Estimates for ideal, clean interfaces

We ran ML-estimated r2SCAN+rVV10 on PtAs2(100) (Pa-3)/Ba2BiSbO6(01-12) (R-3) and found that its work of separation is 1.06 J/m².